CsSH (P21/m) by ML-HSE06 → ε∞ 2.8
amorphous Si70Al20B10 oxynitride with 45% N by ML-r2SCAN+rVV10 (remark: a learned potential made the glass) → E 149 GPa
Sr6Zr2Te5O5 (I4/mcm), (112) surface by ML-r2SCAN → ionization potential (IP) 3.9 eV
Ti4VSe7S (001) surface (#119) by ML-r2SCAN → specific surface energy 0.4 J m-2
Sc5As3Se2 (#164) by ML-r2SCAN → intrinsic resistivity at 300 K 23 micro-ohm cm
amorphous Si-Li-O (cation ratio Si:Li = 80:20) by ML-r2SCAN+rVV10 (remark: a learned potential made the glass) → E 66 GPa
CaB3O5(OH) (Pna21) by ML-r2SCAN → static dielectric constant κ 7
ML WSe2 in contact with NiSi2(110) by ML-r2SCAN+rVV10 → work of adhesion W_adh for rigid separation 0.4 J m-2
NdTi4N6 (130) surface (#63) by ML-RPBE → DFT-RPBE adsorption energy E_ads of N 0.6 eV
AlGaAs2/a-Y0.9Lu0.1O1.5 interface by ML-r2SCAN with hybrid band edges (remark: a learned potential made the glass; this method failed a lab check) → electron injection barrier 1.1 eV
MgCd2As2 (I41/acd), (112) surface by an ML model of the study of adsorption in HSE06 (starting from r2SCAN's structures) → NH3 adsorption energy (HSE06) -0.8 eV
PtOs2B (011) surface (#62) by ML-r2SCAN → vacuum work function 5.2 eV